Estimates for ideal, clean interfaces

Formula  Theory  Remark  Work of separation (WoS) [J/m2]
α-W (100) grown on AlB2-type YSi₂ (101̄0)  surrogate r²SCAN+rVV10  -  4.66
D88 Ti₅Si₃ (101̄1) grown on B2 VTc (111)  surrogate r²SCAN+rVV10  -  4.81
orthorhombic MoP₂ (010) grown on monoclinic LaNbO₄ (110)  surrogate r²SCAN+rVV10  this method failed a lab check: work of separation  0.75
D022 NbGa₃ (001) grown on cubic ScB₁₂ (110)  surrogate r²SCAN+rVV10  -  3.44
perovskite Ti₃AlN (110) grown on trigonal Ag₂F (101̄0)  surrogate r²SCAN+rVV10  -  3.97
hexagonal SrAgP (0001) grown on rhombohedral MgTiO₃ (0001)  surrogate r²SCAN+rVV10  -  1.52
orthorhombic ScGe (010) grown on rhombohedral RbSmS₂ (112̄0)  surrogate r²SCAN+rVV10  this method failed a lab check: work of separation  1.02
Cmce Ga(100) on P-3m1 HfSe2(0001)  surrogate r²SCAN+rVV10  this method failed a lab check: work of separation  0.44
cubic LuS (100) grown on tetragonal SrO₂ (001)  surrogate r²SCAN+rVV10  this method failed a lab check: work of separation  2.93
Fm-3m Co2MnAl(110) on Im-3m Fe(110)  surrogate r²SCAN+rVV10  -  5.29
tetragonal TiGa₃ (001) grown on cubic ZrN (100)  surrogate r²SCAN+rVV10  -  1.96
cubic LaN (100) grown on hexagonal LaSeF (101̄0)  surrogate r²SCAN+rVV10  -  0.52